Rough figures, taken from calculations and perturbed at random

alpha-quartz SiO2 [P3221, #154], H_i–B_Si pair by approximate HSE06 => binding energy (positive if they attract) (between neutral defects) 6.07 eV
GaP, vacancy-mediated sulfur diffusion on the phosphorus sublattice, -2 charge state by approximate r2SCAN => migration barrier (in all three dimensions) 3.15 eV
monoclinic ZrO2 [P21/c, #14], Ge_Zr–F_O pair by approximate HSE06 => binding energy (positive if they attract) (Fermi level at mid-gap) -0.11 eV
HfZrO4 [Pc], Sc on Hf's site next to Ta on Hf's site, an ordered alloy by approximate HSE06 => transition level above valence band (0/-1) 4.61 eV
ferroelectric orthorhombic HfO2, O_i–Ti_Hf pair by approximate HSE06 => transition level above valence band (-2/-3) 4.21 eV
α-Al2O3 [R-3c], Ge on Al's site next to La on Al's site by approximate HSE06 (remark: some electrons of Ge_Al–La_Al(-3) may be the host's own; some electrons of Ge_Al(-3) may be the host's own) => binding energy (positive if they attract) (Ge_Al(-3) + La_Al(0) → Ge_Al–La_Al(-3)) 0.68 eV
GaN, Be_i–As_N pair by approximate HSE06 => binding energy (positive if they attract) (As_N(0) + Be_i(+2) → As_N–Be_i(+2)) 0.06 eV
CaF2 [Fm-3m], Zr migration by the interstitial mechanism, fluorite-type, charge +2, unpaired electrons: 2 by approximate r2SCAN (remark: r2SCAN's barrier changed by -0.58 eV from the smaller supercell to the larger, so it may not be converged in the cell's size; The lowest form's or the saddle's largest moves, in the smaller cell and then in HSE06, add up to over 0.8 Å, so HSE06's value is less sure) => migration barrier (in all three dimensions) 3.47 eV
Ag, migration of the fluorine interstitial by approximate r2SCAN => migration barrier (in all three dimensions) 0.05 eV
zinc-blende Si0.5Ge0.5, V_Ge–Sb_Si pair, long-range-ordered alloy by approximate HSE06 (remark: Sb_Si–v_Ge(-1) can rearrange into a lower defect; Sb_Si–v_Ge(-2) can rearrange into a lower defect; Sb_Si–v_Ge can rearrange into a lower defect) => transition level above valence band (-1/-2) 0.5 eV
cubic Sc2O3 [Ia-3], Al on Sc's site next to N on O's site by approximate HSE06 => binding energy (positive if they attract) (Al_Sc(0) + N_O(-1) → Al_Sc–N_O(-1)) -0.13 eV
Si, Ni_i–Al_Si pair by approximate HSE06 => binding energy (positive if they attract) (Al_Si(-1) + Ni_i(0) → Al_Si–Ni_i(-1)) -0.3 eV
4H-SiC [P63mc], interstitial H next to interstitial H by approximate HSE06 => transition level above valence band (+2/0) 0.54 eV
MgO [Fm-3m], vacancy of Mg next to a vacancy of O by approximate HSE06 => transition level above valence band (+1/0) 0.34 eV
garnet Y3Al5O12, migration of the gold interstitial, -1 charge state by approximate r2SCAN (remark: r2SCAN's barrier changed by +0.37 eV from the smaller supercell to the larger, so it may not be converged in the cell's size; In r2SCAN a form with the displaced host atom further from the guest, or the host further rearranged, lies up to 0.9 eV below the lowest compact form) => migration barrier (in all three dimensions) 0.85 eV
GaAs, Be_Ga–B_Ga pair by approximate HSE06 => binding energy (positive if they attract) (Fermi level at the conduction band's bottom) 0.41 eV